{"compound": "Bi(0001)–TeO₂(100) interface", "method": "ML-r²SCAN+rVV10 with HSE06 band edges", "ΦBn [eV]": 1.7}
{"compound": "P63/mmc BN(0001) on P63mc BeO(0001)A", "method": "ML-r²SCAN+rVV10", "remark": "this method failed a lab check", "work per unit area to separate the interface into two free surfaces [J/m²]": 0.5}
{"compound": "tetragonal Ba₄S₅Sn(211)", "space_group": "I4, No. 79", "method": "ML-r²SCAN+rVV10", "surface energy [J/m²]": 0.5}
{"compound": "NaFe3Al6Si6O21(BO3)3Br", "space_group": "R3m", "system": "Br migration by the interstitial mechanism, charge: -1, path: the easiest", "method": "ML-r²SCAN+U on a learned potential's paths", "barrier height for migration [eV]": 1.3}
{"compound": "LaAgSbTe5", "space_group": "I4/mmm", "method": "ML-HSE06", "estimated bandgap energy [eV]": 0.0}
{"compound": "interface of Si₁₋ₓGeₓ (x = 0.15625) with Al₀.₁₈₇₅Ga₀.₈₁₂₅As₀.₇₅P₀.₂₅ on Ge(001)", "method": "ML-HSE06 with spin–orbit coupling", "remark": "this method failed a lab check", "ΔEc (Al₀.₁₈₇₅Ga₀.₈₁₂₅As₀.₇₅P₀.₂₅ relative to Si₀.₈₄₃₇₅Ge₀.₁₅₆₂₅) [eV]": 0.7}
{"compound": "amorphous Ga₀.₇₂Sn₀.₁₅Al₀.₁₃ alloy", "method": "ML-r²SCAN+D3", "remark": "a learned potential made the glass", "estimated band gap excluding tail states [eV]": 1.7}
{"compound": "ZrSiSe/HfS₂ monolayer", "method": "ML-r²SCAN+rVV10", "work per unit area to rigidly separate the interface [J/m²]": 0.3}
{"compound": "tetragonal BiCa₂In₈", "space_group": "P4/mmm, No. 123", "method": "ML-r2SCAN", "shear elastic modulus [GPa]": 13}
{"compound": "orthorhombic PtSi(101)/tetragonal YSi₂(001) stack", "method": "ML-r²SCAN+rVV10", "remark": "this method failed a lab check", "work per unit area to separate the interface into two free surfaces [J/m²]": 2.4}
{"compound": "C11H17NO4", "space_group": "Cc", "method": "ML-r2SCAN", "optical dielectric constant": 2.5}
{"compound": "rhombohedral GeNPS₃Y₆", "space_group": "R3, No. 146", "method": "ML-r2SCAN", "estimated bandgap energy [eV]": 0.0}